Estimates, from a fitted model

compound | ML-estimated band gap [electron volts]
TbAgO2 is 3.43
Sb3Se2BrO11 is 3.63
Ca3Cu2Cl1.4Br0.6O4 is 1.49
Sn0.58Ca0.42S is 1.61
Ba6SeS5 (C2/m) is 3.49
Tl0.76In0.8Ge0.24Se2 is 1.85
GaN0.75P0.25 is 2.35
Cr2SI2O11 is 2.65
Nd2NaCuS4 is 1.96
Al6GeTl2O12 is 4.77
Y3NbS0.75O6.25 is 2.80
CdTl2(TeS3)2 is 1.83
Si2Os is 0.94
Cs2Al8Se13 is 3.39
Na2PtSe2 is 1.33
PtSe is 0.76